Approximate values: calculated results with some random noise added.

Approximate r2SCAN+rVV10 with HSE06 band edges predicts the electron barrier from the lower sheet into the upper for 1L-GaS/1L-SnSe2 to be about 1.81 eV.
Approximate r2SCAN+rVV10 with HSE06 band edges electron barrier from the lower sheet into the upper for GeS on HfS2: about 1.81 eV.
Method: approximate r2SCAN+rVV10 with HSE06 band edges; property: electron barrier from the lower sheet into the upper; structure: 1L-LaOBr/1L-MoSe2; value: 1.57 eV.
Property: electron barrier from the lower sheet into the upper; system: HfSeS on PdS2; approximate r2SCAN+rVV10 with HSE06 band edges value: -0.6 eV.
Q: What is the approximate r2SCAN+rVV10 with HSE06 band edges electron barrier from the lower sheet into the upper for 1L-LaOCl/1L-HgI2? A: 2.03 eV.
Method: approximate r2SCAN+rVV10 with HSE06 band edges; property: electron barrier from the lower sheet into the upper; structure: MoSi2N4 on GeI2; value: 0.07 eV.
The value we adopt for the approximate r2SCAN+rVV10 with HSE06 band edges electron barrier from the lower sheet into the upper of 1L-MoO3/1L-MoSi2N4 (remark: unreliable, as it has next to no gap) is about -1.77 eV.
System: 1L-CdCl2/1L-In2Se3-tet; functional: approximate r2SCAN+rVV10 with HSE06 band edges; electron barrier from the lower sheet into the upper: about 0.22 eV.
If you need the electron barrier from the lower sheet into the upper for MoO3 on MoSe2 (remark: unreliable, as it has next to no gap), approximate r2SCAN+rVV10 with HSE06 band edges gives -1.20 eV.
